These calculated values have been blurred a little, so none is exact

Crystal, Space group, System, Theory, Remark, Result
monoclinic HfO2, P21/c, complex formed by fluorine at an interstitial site and hydrogen at an interstitial site, approximate HSE06, F_i–H_i can rearrange into a lower defect; F_i can rearrange into a lower defect, binding energy (positive if they attract) (Fermi level at the conduction band's bottom) -0.25 eV
alpha-quartz SiO2, P3221, complex formed by carbon incorporated on the oxygen sublattice and zirconium incorporated on the silicon sublattice, approximate HSE06, C_O–Zr_Si(+4) has rearranged away from the named sites; C_O–Zr_Si(+4) may not be converged; the host may rearrange around C_O–Zr_Si(+4); a lower state of C_O–Zr_Si(+4) may be missing, binding energy (positive if they attract) (C_O(+2) + Zr_Si(0) + 2 h⁺ → C_O–Zr_Si(+4)) 2.59 eV
diamond cubic Si, -, complex formed by a substitutional selenium dopant and nitrogen at an interstitial site, approximate HSE06, -, binding energy (positive if they attract) (between neutral defects) 1.65 eV
wurtzite GaN, P63mc, complex formed by silicon incorporated on the gallium sublattice and a gallium-site vacancy, approximate HSE06, -, binding energy (positive if they attract) (between neutral defects) 2.98 eV